Properties predicted by machine learning for materials that may not exist (not simulated directly):

When a-As14Sb6Te55Ge25 is calculated with ML-HSE06 hybrid DFT (remark: a learned potential made the glass), the predicted gap without tail states is 1.30 eV.
We ran ML-HSE06 hybrid DFT on amorphous Sb14Si7S79 (remark: a learned potential made the glass) and found that its predicted gap without tail states is 2.45 eV.
When a-Si32Ga7S53Te8 is calculated with ML-HSE06 hybrid DFT (remark: a learned potential made the glass), the predicted gap without tail states is 2.89 eV.
We ran ML-HSE06 hybrid DFT on a-Ge59Se41 (remark: a learned potential made the glass) and found that its predicted gap without tail states is 1.61 eV.
When amorphous 47.5Al2O3-19.2Sc2O3-33.3SiO2 (mol%) is calculated with ML-HSE06 hybrid DFT (remark: a learned potential made the glass), the predicted gap with tail states is 5.50 eV.
When amorphous Si63Al29Y8 oxide is calculated with ML-HSE06 hybrid DFT (remark: a learned potential made the glass), the predicted gap with tail states is 5.85 eV.
When a-Al0.56Ge0.25Ta0.19O1.189N0.418 is calculated with ML-r2SCAN meta-GGA (remark: a learned potential made the glass), the predicted gap with tail states is 2.96 eV.
When amorphous 72Ga2O3-28Sc2O3 (mol%) is calculated with ML-HSE06 hybrid DFT (remark: a learned potential made the glass), the predicted gap with tail states is 4.44 eV.
We ran ML-r2SCAN meta-GGA on amorphous 70.8La2O3-23MgO-6.2Ta2O5 (mol%) (remark: a learned potential made the glass) and found that its predicted gap with tail states is 3.77 eV.
When amorphous Sb39Al34La27 oxynitride with 34% N is calculated with ML-r2SCAN meta-GGA (remark: a learned potential made the glass), the predicted gap with tail states is 2.41 eV.
We ran ML-r2SCAN+D3 on a-Ge25As55S20 (remark: a learned potential made the glass) and found that its predicted gap without tail states is 1.36 eV.
When a-Si9Ge9Se82 is calculated with ML-r2SCAN+D3 (remark: a learned potential made the glass), the predicted gap without tail states is 1.80 eV.
We ran ML-r2SCAN+D3 on a-Ge31As10Te59 (remark: a learned potential made the glass) and found that its predicted gap without tail states is 0.94 eV.
When amorphous Ge25Sb11Ga7Se38Te19 is calculated with ML-HSE06 hybrid DFT (remark: a learned potential made the glass), the predicted gap without tail states is 1.72 eV.
When amorphous Mg42Al21Si20Sc17 oxide is calculated with ML-r2SCAN meta-GGA (remark: a learned potential made the glass), the predicted gap with tail states is 4.14 eV.
We ran ML-r2SCAN+D3 on a-Ge18Sb3As79 (remark: a learned potential made the glass) and found that its predicted gap without tail states is 1.35 eV.
When a-Ge11Ga8Te72Se9 is calculated with ML-HSE06 hybrid DFT (remark: a learned potential made the glass), the predicted gap without tail states is 1.31 eV.
When amorphous Se77Ta23 oxide is calculated with ML-r2SCAN meta-GGA (remark: a learned potential made the glass), the predicted gap with tail states is 3.06 eV.
When amorphous Si69Sr31 oxide is calculated with ML-r2SCAN meta-GGA (remark: a learned potential made the glass), the predicted gap with tail states is 4.31 eV.
When amorphous Sc50La24Ta17As9 oxide is calculated with ML-HSE06 hybrid DFT (remark: a learned potential made the glass), the predicted gap with tail states is 5.01 eV.
We ran ML-r2SCAN meta-GGA on a-Si0.6Ta0.35Y0.05O1.902N0.165 (remark: a learned potential made the glass) and found that its predicted gap with tail states is 3.24 eV.
We ran ML-HSE06 hybrid DFT on amorphous 32.8Al2O3-54GeO2-13.1Y2O3 (mol%) (remark: a learned potential made the glass) and found that its predicted gap with tail states is 4.97 eV.
When amorphous Mg37Si33La30 oxide is calculated with ML-r2SCAN meta-GGA (remark: a learned potential made the glass), the predicted gap with tail states is 4.31 eV.
When a-Si0.88La0.09Y0.03O1.363N0.385 is calculated with ML-HSE06 hybrid DFT (remark: a learned potential made the glass), the predicted gap with tail states is 4.67 eV.